Surrogate-model predictions

A fluorine–lithium defect pair (F$_\text{i}$–Li$_\text{i}$) in baddeleyite-type HfO$_{2}$ was studied in ML-estimated HSE06, where its binding energy (positive if they attract) (F_i(-1) + Li_i(-1) → F_i–Li_i(-2)) equals 0.16 eV.

A fluorine–vacancy defect pair (F$_\text{N}$–Vac$_\text{N}$) in wurtzite GaN was studied in ML-predicted HSE06, where its binding energy (positive if they attract) (F_N(+2) + v_N(+1) → F_N–v_N(+3)) equals -0.69 eV.